A fitted model's guesses for known or invented materials (not calculations).

Compound; Symmetry; System; Functional; Remark; Result
Ti3Ru gate electrode on amorphous ZrO2, interfacial oxygen 7 nm⁻²; -; -; ML-r²SCAN; a learned potential made the glass; unrelaxed work of separation 3.81 J/m²
nickel gallium chloride NiGa2Cl8; C2/c, #15; at T = 300 K; ML-r2SCAN+U+rVV10; -; isotopically pure lattice thermal conductivity 0.90 W/(m K)
RuBrCl5; R-3m, #166; -; ML-r2SCAN+rVV10; -; electron effective mass 4.4 m_e
Cs2Sb5P5Pb3; P-6m2, #187; (0001) facet; ML-r2SCAN+rVV10; -; surface energy 0.30 J/m2
lead cadmium bromide Pb2CdBr6; P-3, #147; -; ML-HSE; -; predicted band gap 3.75 eV
La2O2(SO4); I-42m, #121; -; ML-r²SCAN; -; formation energy -2.94 eV/atom
TaNSe; C2/m; Ta on N's site; ML-r2SCAN+rVV10 with HSE06 band edges; further charges may be stable; transition level above valence band (+1/0) 1.00 eV
hexagonal GaN(11-20) grown on MgI2(0001); -; -; ML-r2SCAN+rVV10 with HSE06 band edges; -; valence offset (film less substrate) 0.56 eV
nickel telluride NiTe; F-43m, #216; tellurium vacancy (V_Te) diffusion, ion charge: -2, path: the easiest; ML-r2SCAN on a learned potential's paths; -; migration barrier 1.16 eV
AlAs1−xPx (x = 0.8125)–AlxGa1−xP (x = 0.1875) heterointerface, strained to GaAs (001); -; -; ML-HSE06 + SOC; this method failed a lab check; hole barrier from the first layer into the second -0.43 eV
MnPaP2N6; C2/c, #15; protactinium vacancy (V_Pa) diffusion, ion charge: 2, path: the easiest; ML-HSE06 on a learned potential's paths; -; migration barrier 3.38 eV
a-Si0.45Ta0.29Sr0.26O1.002N0.589; -; -; ML-r²SCAN; a learned potential made the glass; formation energy -2.30 eV/atom
sodium tin phosphide NaSn4P3; R-3m, #166; (01-18) facet; ML-r²SCAN; -; work function 4.16 eV
LiBiSe2; Fd-3m; -; ML-HSE; -; predicted band gap 2.04 eV
t-ZrO2(100) grown on Li3As(10-10); -; -; ML-r2SCAN+rVV10 with HSE06 band edges; -; valence offset (film less substrate) -3.57 eV
Ba3Ge2Ga6O16; P-1, #2; (001) facet, from the bulk band edges; ML-HSE; -; ionization potential 7.28 eV
amorphous Hf91Ba9 oxide; -; -; ML-r2SCAN+rVV10; a learned potential made the glass; density 8.98 g/cm³
titanium tin oxide TiSnO4; P42/m, #84; -; ML-r²SCAN; -; electronic permittivity 5.15
ordered NaMo2Br1.5Cl4.5O2; P-4m2, #115; -; ML-r2SCAN+U; -; shear modulus 7.2 GPa
intermetallic Ba10Sr15Al14Au2; Cmc21, #36; (110) facet; ML-r2SCAN+rVV10; -; surface energy 0.57 J/m2
Y2C3(100)/Li2AgSb(110) contact; -; -; ML-r2SCAN+rVV10 with HSE06 band edges; this method failed a lab check; electron barrier 0.82 eV
body-centered tetragonal In; -; Si at infinite dilution; ML-r²SCAN; -; heat of solution from its element 1.24 eV
a-Te0.92Mg0.08O0.591N0.886; -; -; ML-r2SCAN+rVV10; a learned potential made the glass; Young's modulus 39.3 GPa
strontium bismuth molybdenum oxide Sr5Bi18Mo4O44; P63cm, #185; -; ML-r2SCANh; without LO-TO splitting; highest zone-center phonon 882 cm-1